| formula | symmetry | theory | modulus of rigidity (G) [GPa] |
|---|---|---|---|
| Ti₂PtB₂ | I4/m | ML-r2SCAN meta-GGA | 138 |
| GaTe₂I | I2₁2₁2₁ | ML-r2SCAN meta-GGA | 7.4 |
| Y₆P₅ | C2/m | ML-r2SCAN meta-GGA | 54 |
| Mg₁₀Ga₅Fe₃Pt₁₂ | P4/m | ML-r2SCAN meta-GGA | 51 |
| Ba₄S₂I₃ | Immm | ML-r2SCAN meta-GGA | 12.1 |
| Nb₂PdGa | P4/mmm | ML-r2SCAN meta-GGA | 58 |
| YAuF₆ | P42₁2 | ML-r²SCAN+rVV10 | 21.9 |
| Sr₆Zn₃SiO₂ | R-3m | ML-r2SCAN meta-GGA | 26.4 |